Estimates, from a fitted model

For each compound: ML-estimated bulk modulus [GPa]; ML-estimated volume per atom V₀ [Å³]; ML-estimated melting point [K]
Hg2C6 44 15.7 1017
GdMnSe3 63 23 1466
dicalcium iron hexahydride (Ca2FeH6) 62 9.7 1354
SrSb2 33 31 1223
Fe4PrCsP4 73 18.1 1616
Ti5Y4Se2O20 130 12.3 1628
SnAg4P10 67 19.8 1034
Ce0.728Nd0.182Co4Sb11.97 90 22 1224
Ca2Mg3 30 30 971
Fe3SrTe3Se 34 25 1266
BiCd3Cs3Br12 13 36 745
Mo2Mn0.92Ag0.08C 230 12.4 1916
CeMn3Dy4O12 170 12.5 2115
RuCrO4 (space group P21/c) 220 10.1 1620
Ru4AgInSc4S16 90 19.3 1408
Co1.82Al1.18O4 220 9.5 2229